The following values are all machine-learning estimates of the named functional's results, rather than calculations or measurements. Some random noise has been added.

The ML-estimated r2SCAN+rVV10 work of separation (relaxed, with the impurity staying on whichever surface gives the lower energy) for an overlayer of Pt(111) on Ga-ended 211 MAX-type Ti2GaC(0001) with an amount of C equivalent to 0.78 ML at the buried interface (remark: this method has passed no lab check, and failed one on pairs that react) is 1.9 J/m2.
For reference, the ML-estimated HSE06 neutral complex binding energy for a defect pair in Ge (Fd-3m) with one Au atom in an interstitial position next to the Zr_i defect is 1.12 eV.
The ML-estimated HSE06 neutral binding energy (referenced to the two isolated neutral defects, positive if pairing is favoured) for a vacancy on the W sublattice with the As-on-Se substitution as its nearest neighbour in monolayer WSe2 is 0.7 eV.
Note that the ML-estimated r2SCAN+rVV10 relaxed work of separation (cost per unit area of detaching the film, with the impurity on the more favourable face) for Sc(0001) on MgAl2O4(001) (spinel structure) with Mg impurities at 1.1e15 cm⁻² trapped beneath the film (remark: this method failed a lab check: a work of adhesion's change between two substrates) is 0.5 J/m2.
Question: For an extra Nb atom between lattice sites at the interface of Si(111) with an overlayer of IrGa (relaxed from COD 1523837) (remark: an idealized interface), what is the segregation energy (final minus initial energy as the dopant leaves the semiconductor interior for the best interface site) in ML-estimated r2SCAN? Answer: -2.80 eV.
We consider one Mo atom in place of a host Hf atom and the Cd_Hf substitutional defect in adjacent positions in the HfO2 (Pca21) lattice (remark: all defects neutral), for which the ML-estimated HSE06 pair binding energy is 1.9 eV.
Question: For Al on the Si sublattice sitting between the Nb3Rh (relaxed from COD 1538197) film and the SiGe(110) surface (remark: an idealized interface), what is the minimum segregation energy (interface minus semiconductor interior, at the most favourable site) in ML-estimated r2SCAN? Answer: -1.18 eV.
For a system consisting of the first-neighbour pair formed by Bi substituting for O and the Cl interstitial in Ga2O3, the ML-estimated HSE06 pair binding strength (energy by which the neutral pair lies below its separate neutral constituents) is 0.8 eV.
The ML-estimated r2SCAN+rVV10 work of separation (relaxed separated slabs minus the joined interface, per unit area, with the impurity on its preferred side) for a layer of Nb(110) on a substrate of rock salt-type TiN(110) with Si impurities at 2.3e14 cm⁻² sandwiched between them (remark: this method has passed no lab check, and failed one on pairs that react) is 3.7 J/m2.
Next is Ag(001) on HfGeO4(001) (scheelite structure) with C at a coverage of 1.23 ML where the two meet (remark: not checked against measurements), where ML-estimated r2SCAN puts the relaxed separation energy per unit area at about 0.2 J/m2.
